Estimated by a model fitted to DFT

Task: estimate the ML-predicted hybrid DFT (HSE06) result for a Mn–Br defect pair (MnAl–BrO) in α-aluminum oxide (remark: shallow levels aren't counted).
Answer: (+2/+1) double donor level above the valence band 1.7 eV

Task: estimate the ML-hybrid DFT (HSE06) result for Lu on Hf's site next to interstitial N in monoclinic HfO2 (P21/c) (remark: shallow levels aren't counted).
Answer: (−1/−2) double acceptor level above the valence band 2.87 eV

Task: estimate the estimated hybrid DFT (HSE06) result for a Na–Cl defect pair (Na_i–Cl_Si) in 3C-silicon carbide.
Answer: binding energy Eb for EF = Ev + Eg/2 (energy cost of separating the pair) 0.13 eV

Q: What does estimated hybrid DFT (HSE06) give for Ti interstitial migration in gallium nitride (GaN) (4+ charge state)?
A: The migration barrier is 1.84 eV.

Q: What does ML-hybrid DFT (HSE06) give for a Mo–C defect pair (MoGa–CO) in beta-gallium(III) oxide?
A: The binding energy Eb for C_O[0] + Mo_Ga[0] ⇌ (C_O–Mo_Ga)[0] (energy cost of separating the pair) is 0.9 eV.